According to ML-r2SCAN meta-GGA, the (111) surface of Rh3SnB (Pm-3m) has a workfunction of 5.00 eV.